{"formula": "ordered CaHf0.5Ti0.5N2", "sg": "P4mm", "xc": "ML-r²SCAN", "largest effective transverse piezoelectric coefficient of a clamped film [C m⁻²]": 1.17}
{"formula": "MgMnAl2O6", "sg": "R3", "xc": "ML-r²SCAN+U and HSE06", "largest effective transverse piezoelectric coefficient of a clamped film [C m⁻²]": 0.40}
{"formula": "CaSeO3", "sg": "P2_1", "xc": "ML-r²SCAN", "largest effective transverse piezoelectric coefficient of a clamped film [C m⁻²]": 0.206}
{"formula": "PbMg7Zn24O32", "sg": "P1", "xc": "ML-r²SCAN", "largest effective transverse piezoelectric coefficient of a clamped film [C m⁻²]": 1.01}
{"formula": "NaSrP", "sg": "P-62m", "xc": "ML-r²SCAN+rVV10 and r²SCAN", "largest effective transverse piezoelectric coefficient of a clamped film [C m⁻²]": 0.137}
{"formula": "LiCaGeO5", "sg": "P1", "xc": "ML-r²SCAN+U and HSE06", "largest effective transverse piezoelectric coefficient of a clamped film [C m⁻²]": 0.58}
{"formula": "AlVO4", "sg": "P3_121", "xc": "ML-r²SCAN", "largest effective transverse piezoelectric coefficient of a clamped film [C m⁻²]": 0.246}
{"formula": "BeSnCr4S8", "sg": "Cm", "xc": "ML-r²SCAN and HSE06", "largest effective transverse piezoelectric coefficient of a clamped film [C m⁻²]": 0.241}
{"formula": "SrCdSeS", "sg": "R3m", "xc": "ML-r²SCAN+rVV10 and r²SCAN", "largest effective transverse piezoelectric coefficient of a clamped film [C m⁻²]": 0.57}
{"formula": "Gd3AlCoPdW4S15", "sg": "R3", "xc": "ML-r²SCAN and HSE06", "largest effective transverse piezoelectric coefficient of a clamped film [C m⁻²]": 0.43}
{"formula": "MgHg2Te2S", "sg": "Cmc2_1", "xc": "ML-r²SCAN", "largest effective transverse piezoelectric coefficient of a clamped film [C m⁻²]": 0.322}
{"formula": "BeZnSe2", "sg": "I4cm", "xc": "ML-r²SCAN", "largest effective transverse piezoelectric coefficient of a clamped film [C m⁻²]": 0.082}
{"formula": "DyBiO3", "sg": "R3c", "xc": "ML-r²SCAN", "largest effective transverse piezoelectric coefficient of a clamped film [C m⁻²]": 4.6}
{"formula": "CaRhO(BO3)", "sg": "Ccc2", "xc": "ML-r²SCAN", "largest effective transverse piezoelectric coefficient of a clamped film [C m⁻²]": 0.66}
{"formula": "Sn2B2O5", "sg": "P1", "xc": "ML-r²SCAN", "largest effective transverse piezoelectric coefficient of a clamped film [C m⁻²]": 0.76}
{"formula": "CsRb2Nb3Ge9O27", "sg": "P222", "xc": "ML-r²SCAN", "largest effective transverse piezoelectric coefficient of a clamped film [C m⁻²]": 0.132}
{"formula": "Cd2B2O5", "sg": "I-4m2", "xc": "ML-r²SCAN", "largest effective transverse piezoelectric coefficient of a clamped film [C m⁻²]": 0.86}
{"formula": "Sr4SbPO", "sg": "I4mm", "xc": "ML-r²SCAN+rVV10 and r²SCAN", "largest effective transverse piezoelectric coefficient of a clamped film [C m⁻²]": 0.289}
{"formula": "Ba2Zn3Se5", "sg": "I-4m2", "xc": "ML-r²SCAN+rVV10 and r²SCAN", "largest effective transverse piezoelectric coefficient of a clamped film [C m⁻²]": 0.201}
{"formula": "ordered Zr0.5Ti0.5PtSn", "sg": "Pm", "xc": "ML-r²SCAN+rVV10 and r²SCAN", "largest effective transverse piezoelectric coefficient of a clamped film [C m⁻²]": 0.225}
{"formula": "CsHSeO4", "sg": "I-4m2", "xc": "ML-r²SCAN+U and HSE06", "largest effective transverse piezoelectric coefficient of a clamped film [C m⁻²]": 0.109}
{"formula": "Na2CdSiS4", "sg": "Pmn21", "xc": "ML-r²SCAN", "largest effective transverse piezoelectric coefficient of a clamped film [C m⁻²]": 0.50}
{"formula": "SrCd2BeTe4", "sg": "I-4", "xc": "ML-r²SCAN+rVV10 and r²SCAN", "largest effective transverse piezoelectric coefficient of a clamped film [C m⁻²]": 0.40}
{"formula": "B3PS6", "sg": "C2", "xc": "ML-r²SCAN", "largest effective transverse piezoelectric coefficient of a clamped film [C m⁻²]": 0.219}